Estimates, from a fitted model

For each compound: ML-estimated highest phonon frequency [cm⁻¹]; ML-estimated atomic volume [Å^3]
AgSe4Pt: 232, 22
NaEu2IO6: 708, 14.0
VIn3O6: 688, 12.1
GaCr3(BO3)4: 1266, 8.8
F: 1108, 15.2
Pb0.02Ba3.98Sb6O19: 757, 15.3
CICl: 1063, 28
Ca2.958Mn0.003Fe0.0842Sc0.0149Al1.94Si3O12: 990, 10.4